Pd5O8Se2 [Cmme] by ML-r2SCAN+rVV10 → Drude plasma frequency 0.84 eV
CuP2O6 [C2/m], (001) surface by ML-r2SCAN+U → VBM depth below vacuum 8.13 eV
AuSc5Te8 [C2], (100) surface by ML-r2SCAN+rVV10 → specific surface energy 0.48 J m-2
NaScCl4 [Pbcn] by ML-r2SCAN+rVV10 → effective hole mass 4.6 m0